Predictions of a model fitted to DFT for possibly hypothetical materials (not first-principles results)

formula & functional & n-SBH [eV] \\
\hline
Hf-terminated SrHfO$_3$(101) covered by Pb(001) & ML-r²SCAN+rVV10 with HSE06 band edges & 2.58 \\
SrO(110) covered by Au(111) & ML-r²SCAN+rVV10 with HSE06 band edges & 2.49 \\
MoO$_3$(100) covered by Pt(111) & ML-r²SCAN+rVV10 with HSE06 band edges & 0.38 \\
Mg$_2$SiO$_4$(100) covered by Pt(001) & ML-r²SCAN+rVV10 with HSE06 band edges & 4.13 \\
Pt(001) on PbF2(111) (fluorite structure) & ML-r²SCAN+rVV10 with HSE06 band edges & 3.21 \\
MgF$_2$(101) covered by Ta(110) & ML-r²SCAN+rVV10 with HSE06 band edges & 2.82 \\
MgGa$_2$O$_4$(001) covered by Ir(111) & ML-r²SCAN+rVV10 with HSE06 band edges & 2.08 \\
ZnF$_2$(110) covered by Re(0001) & ML-r²SCAN+rVV10 with HSE06 band edges & 1.77 \\